ML-r²SCAN+rVV10 gives ZnGa4S7 (Pmn21) (T/K = 300) a four phonon percent of heat carrying phonons scattering of 12.3.
ML-r2SCAN gives CaZn(CO3)Cl2 (P63/m) (T/K = 300) a four phonon percent of heat carrying phonons scattering of 21.8.
ML-r2SCAN predicts that LaCdAsTe (P-3m1) (T/K = 300) has a four phonon percent of heat carrying phonons scattering of 10.1.
ML-r²SCAN+rVV10 predicts that BiSeBr (Pnma) (at 300 K) has a four phonon percent of heat carrying phonons scattering of 12.4.
ML-r²SCAN+rVV10 predicts that As2Se2S (C2/m) (T/K = 300) has a four phonon percent of heat carrying phonons scattering of 13.1.
ML-r²SCAN+rVV10 gives Rb3Ag3As2 (R-3m) (at 300 K) a four phonon percent of heat carrying phonons scattering of 18.1.
ML-r²SCAN+U gives Fe4Mo3O14 (P42/mcm) (T/K = 300) a four phonon percent of heat carrying phonons scattering of 8.5.
ML-r2SCAN predicts that La3Y3GeO11 (P21/c) (T/K = 300) has a four phonon percent of heat carrying phonons scattering of 9.4.